Surrogate-model predictions

a cubic Mo (110)/orthorhombic CaBr2 (110) junction was studied in ML-estimated r²SCAN+rVV10 (remark: this method failed a lab check: work of separation), where its work of separation equals 0.64 J/m². Within ML-estimated r²SCAN+rVV10, a cubic Al (100)/orthorhombic HfSi2 (001) junction is found to have a work of separation of 2.35 J/m². Within ML-estimated r²SCAN+rVV10, a hexagonal ZrB2 (10-11)/cubic YRh2 (111) junction is found to have a work of separation of 3.55 J/m². Within ML-estimated r²SCAN+rVV10, I41md NbP(001) on P-3m1 MgAl2C2(10-11) (remark: this method failed a lab check: work of separation) is found to have a work of separation of 3.05 J/m². a cubic ZrB12 (110)/trigonal Ta2C (0001) junction was studied in ML-estimated r²SCAN+rVV10, where its work of separation equals 5.64 J/m². a film of W (110) on Mo-terminated Mo3Si (001) was studied in ML-estimated r²SCAN+rVV10 (remark: this method has passed no lab check, and failed one on pairs that react), where its work of separation equals 4.49 J/m². Within ML-estimated r²SCAN+rVV10, P63/mmc Zn(0001) on Cmce BaSiN2(010) (remark: this method failed a lab check: work of separation) is found to have a work of separation of 0.51 J/m². a hexagonal Mg (0001)/cubic LaPd3 (110) junction was studied in ML-estimated r²SCAN+rVV10, where its work of separation equals 2.68 J/m².